Machine-learning estimates, not calculations

compound; space group; system; functional; remark; result
monoclinic HfO2; -; hafnium–sodium complex (Hf_{i}–Na_{Hf}); surrogate HSE06; shallow levels aren't counted; acceptor ionization energy (0/1−) 4.59 eV
C-type Y2O3; -; fluorine–titanium complex (F_{i}–Ti_{Y}); ML-HSE06; -; pairing energy (isolated defects minus complex) for Ti_{Y}^1+ + F_{i}^0 ⇌ (Ti_{Y}-F_{i})^1+ 0.38 eV
wurtzite BeO; P63mc; Cl on O's site next to K on Be's site; estimated HSE06; -; pairing energy (isolated defects minus complex) for Cl_{O}^1+ + K_{Be}^1+ ⇌ (Cl_{O}-K_{Be})^2+ 1.1 eV
beta-Si3N4; -; tin–potassium complex (Sn_{Si}–K_{Si}); ML-estimated HSE06; shallow levels aren't counted; (0/1−) level's depth below the conduction band minimum 4.59 eV
zinc-blende GaSb; F-43m; Ag on Ga's site next to Be on Ga's site; ML-HSE06; shallow levels aren't counted; (1−/2−) level relative to the valence band maximum 0.27 eV
monoclinic ZrO2; -; iron–yttrium complex (Fe_{i}–Y_{Zr}); ML-estimated HSE06; -; pairing energy (isolated defects minus complex) for Y_{Zr}^1- + Fe_{i}^0 ⇌ (Y_{Zr}-Fe_{i})^1- 0.18 eV
ZnSe; -; nickel–aluminum complex (Ni_{i}–Al_{Zn}); ML-predicted HSE06; -; pairing energy (isolated defects minus complex) for Fermi energy at mid-gap 0.1 eV
HfZrO4; Pc, #7; tungsten–sulfur complex (W_{Hf}–S_{O}), modeled as an ordered alloy; surrogate HSE06; shallow levels aren't counted; (1−/2−) level relative to the valence band maximum 4.79 eV
HfSiO4; I41/amd; Ge on Hf's site next to Mg on Hf's site; ML-estimated HSE06; shallow levels aren't counted; (1−/2−) level relative to the valence band maximum 1.22 eV
anatase TiO2; -; vanadium interstitial adjacent to nitrogen on the oxygen site; ML-HSE06; -; pairing energy (isolated defects minus complex) for neutral pair from neutral constituents 2.24 eV
h-BN; -; manganese–germanium complex (Mn_{i}–Ge_{B}); ML-predicted HSE06; -; pairing energy (isolated defects minus complex) for Ge_{B}^0 + Mn_{i}^1+ ⇌ (Ge_{B}-Mn_{i})^1+ 2.12 eV
GaP; -; hafnium–hafnium complex (Hf_{Ga}–Hf_{Ga}); estimated HSE06; -; pairing energy (isolated defects minus complex) for Hf_{Ga}^1+ + Hf_{Ga}^1+ + e⁻ ⇌ (Hf_{Ga}-Hf_{Ga})^1+ -0.14 eV
AlN; -; manganese–carbon complex (Mn_{i}–C_{N}); ML-HSE06; shallow levels aren't counted; acceptor ionization energy (0/1−) 4.38 eV
Si; -; carbon–nickel complex (C_{i}–Ni_{Si}); ML-HSE06; -; pairing energy (isolated defects minus complex) for Fermi energy at mid-gap 1.65 eV
MgO; -; hydrogen–carbon complex (H_{i}–C_{Mg}); ML-predicted HSE06; shallow levels aren't counted; (2−/3−) level's depth below the conduction band minimum 0.4 eV
GaAs; -; strontium–aluminum complex (Sr_{Ga}–Al_{Ga}); ML-HSE06; -; pairing energy (isolated defects minus complex) for Al_{Ga}^0 + Sr_{Ga}^1- ⇌ (Al_{Ga}-Sr_{Ga})^1- 0.06 eV
InGaZnO4; P2/m, #10; iron–vacancy complex (Fe_{i}–Vac_{Zn}), modeled as an ordered alloy; ML-HSE06; -; pairing energy (isolated defects minus complex) for neutral pair from neutral constituents 5.74 eV
ZnS; F-43m, #216; antimony diffusing interstitially, zinc-blende, q=-1; ML-predicted HSE06; -; migration barrier 0.86 eV
4H-SiC; -; manganese–beryllium complex (Mn_{i}–Be_{i}); surrogate HSE06; -; pairing energy (isolated defects minus complex) for Be_{i}^0 + Mn_{i}^1+ ⇌ (Be_{i}-Mn_{i})^1+ 1.45 eV
ZrSiO4; I4_1/amd, #141; platinum diffusing interstitially, zircon-type, q=0; surrogate r2SCAN; -; migration barrier 0.61 eV
Ge; -; magnesium-vacancy complex (Vac_{Ge}–Mg_{Ge}); ML-HSE06; shallow levels aren't counted; (1−/2−) level's depth below the conduction band minimum 0.49 eV
c-In2O3; -; chromium–carbon complex (Cr_{i}–C_{O}); estimated HSE06; -; pairing energy (isolated defects minus complex) for C_{O}^2+ + Cr_{i}^0 ⇌ (C_{O}-Cr_{i})^2+ 1.3 eV
wurtzite GaN; P63mc; B on Ga's site next to Mo on Ga's site; ML-predicted HSE06; -; pairing energy (isolated defects minus complex) for Fermi energy at the conduction band edge 0.26 eV
beta-Ga2O3; C2/m, #12; titanium–copper complex (Ti_{Ga}–Cu_{Ga}); estimated HSE06; -; pairing energy (isolated defects minus complex) for Cu_{Ga}^1- + Ti_{Ga}^1+ ⇌ (Cu_{Ga}-Ti_{Ga})^0 0.67 eV